| Crystal | Space group | Theory | Index of refraction n for 589 nm light |
|---|---|---|---|
| ordered Li0.5K0.5SbS2 | C2, No. 5 | ML-r²SCAN+rVV10 shifted to the HSE06 gap | 2.84 |
| FrHgF3 | Pm-3m, No. 221 | ML-r²SCAN shifted to the HSE06 gap | 1.75 |